Estimated by a model fitted to DFT

{"compound": "zinc-blende ZnSe", "system": "interstitial cobalt diffusion, singly positive", "method": "surrogate DFT-HSE06", "migration barrier [eV]": 0.44}
{"compound": "monoclinic HfO2", "system": "defect pair of a substitutional lithium impurity at the hafnium site and a substitutional arsenic impurity at the hafnium site", "method": "ML-estimated DFT-HSE06", "remark": "shallow levels aren't counted", "(2-/4-) thermodynamic transition level above the valence band edge [eV]": 3.92}
{"compound": "4H-SiC", "space_group": "P63mc", "system": "Mg on C's site next to interstitial O", "method": "surrogate DFT-HSE06", "remark": "shallow levels aren't counted", "(2+/+) thermodynamic transition level above the valence band edge [eV]": 0.74}
{"compound": "WS2", "space_group": "P63/mmc", "system": "Mo migration by the interstitial mechanism, bulk 2H, charge +1", "method": "estimated DFT-r2SCAN", "migration barrier [eV]": 1.27}
{"compound": "diamond cubic Si", "space_group": "Fd-3m", "system": "Zn on Si's site next to interstitial Cl", "method": "estimated DFT-HSE06", "binding energy (positive means attraction) for neutral defects [eV]": 2.12}
{"compound": "wurtzite GaN", "space_group": "P6_3mc, No. 186", "system": "defect pair of interstitial chlorine and a substitutional lithium impurity at the gallium site", "method": "surrogate DFT-HSE06", "binding energy (positive means attraction) for (Li_Ga–Cl_i)^{+} from Li_Ga^{0} + Cl_i^{+} [eV]": 2.06}
{"compound": "Si2N2O", "space_group": "Cmc21", "system": "Ba on Si's site next to a vacancy of Si", "method": "ML-estimated DFT-HSE06", "remark": "shallow levels aren't counted", "(3-/4-) thermodynamic transition level above the valence band edge [eV]": 4.29}
{"compound": "C", "space_group": "Fd-3m", "system": "B on C's site next to interstitial Cu", "method": "ML-predicted DFT-HSE06", "binding energy (positive means attraction) for (B_C–Cu_i)^{0} from B_C^{-} + Cu_i^{+} [eV]": 1.64}